Estimates, from a fitted model

Columns: ML-estimated Knoop hardness [GPa]; ML-estimated Debye temperature [kelvin]
CrIrAl | 8.5 415
CuGa (#123) | 3.39 341
Cu2SiO4 (Pnma) | 7.3 482
MnCo4C3 | 10.5 499
IrSe$_3$ | 4.81 277
Hf$_5$Sn$_3$P | 6.1 268
Zr$_{1.9}$Ni$_2$Ti$_{1.1}$ | 8.1 296
PPd$_2$ | 3.30 199
HfNbSi | 11.9 381
CsAg$_2$AsO$_4$ | 2.13 189
Sc2Ni2BPd4 | 7.2 325
TaSn$_3$ | 2.81 216
NbCr$_2$C | 13.7 606
Lu2Se3 | 2.87 216
VSe1.84S0.16 | 2.30 219
PtP | 8.5 266